Learned estimates of DFT results:

Formula; Space group; Theory; Remark; Predicted band gap [eV]
KAgZrSeS2; #11; ML-DD-r2SCANH with spin-orbit coupling; -; 1.49
Ba2(AsO4)F; P4/nmm; ML-HSE06 hybrid DFT; -; 5.81
SrSnTe2; #166; an ML model of an optimally tuned hybrid with spin-orbit coupling; -; 1.55
RbYCu2O2Te2; #99; ML-HSE06 hybrid DFT; -; 0.00
ScAl3InN5; Pmc21; ML-HSE06 hybrid DFT; -; 3.83
Ba2N2S; C2/c; ML-HSE06 hybrid DFT; -; 1.22
SmCo(SeO3)2Cl; #2; ML-HSE06 hybrid DFT; 4f levels left out; 4.62
Na3GeO4; #2; ML-evGW0; -; 6.58
Gd3AlCr3Ga2O18; #2; ML-HSE06 hybrid DFT; -; 3.33
RaZn2O3; #164; ML-HSE06 hybrid DFT; -; 2.62
BiW2O7; #13; ML-HSE06 hybrid DFT; -; 0.07
CsInTe2; #122; ML-HSE06+D3; -; 2.11
ScTaO4; #52; ML-HSE06+D3; -; 5.58
SrY2Si2O8; P-1; ML-HSE06 hybrid DFT; -; 6.69
Lu2ZrO5; #1; ML-HSE06 hybrid DFT; -; 5.40
PrMn8Ni4Bi2O24; #31; ML-HSE06 hybrid DFT; 4f levels left out; 1.72
CaHg3Cd3S6(SH)Cl; #8; ML-G0W0 with spin-orbit coupling; -; 2.25
Mg3Zn3PdO8; #166; ML-HSE06 hybrid DFT; -; 3.37
NaMg2Al6VSi6O19(BO3)3(OH)3; Cm; ML-HSE06 hybrid DFT; -; 3.47
C5H6ClN3O2; #2; ML-HSE06 hybrid DFT; -; 3.92
Cs2KCl3; C222; ML-HSE06 hybrid DFT; -; 6.20
Rb2LiGaF6; #225; ML-HSE06 hybrid DFT; -; 8.96
Li7SbTe2; #2; ML-HSE06 hybrid DFT; -; 2.05
KN(SeO3)2; #62; ML-HSE06 hybrid DFT; -; 4.53
SrBeSi5; #36; ML-HSE06 hybrid DFT; -; 0.00
Ag2CuAsSe2S2; #31; ML-HSE06 hybrid DFT; -; 0.84
ThAs2O7; #4; ML-DD-r2SCANH with spin-orbit coupling; -; 8.24
SnSi2S6; C2/c; ML-G0W0 with spin-orbit coupling; -; 3.18
Ba8VSn7Au14Se32; P-1; ML-DD-RSH-CAM with spin-orbit coupling; -; 1.57
Ag2PtIn2O6; #167; ML-HSE06 hybrid DFT; -; 2.18
ZrMoO4; #65; ML-HSE06 hybrid DFT; -; 0.97
CrS4; #72; ML-HSE06 hybrid DFT; -; 1.10